{"compound": "Cu32P11Zr57 metallic glass", "method": "ML-DFT-r2SCAN", "remark": "a learned potential made the glass", "gravimetric density [g/cc]": 6.88}
{"compound": "RbCdCl3", "space_group": "Pnma", "method": "ML-r2SCAN+rVV10", "remark": "without LO-TO splitting", "highest Γ-point phonon frequency [cm-1]": 263}
{"compound": "a-Sb19Se73Si8", "method": "an ML model of a learned potential", "specific mass [g/cc]": 4.50}
{"compound": "cubic zinc selenide (100)/tetragonal MgAs4(101) interface", "method": "ML-r2SCAN+rVV10 with HSE06 band edges", "ΔEv (ZnSe relative to MgAs4) [eV]": -0.47}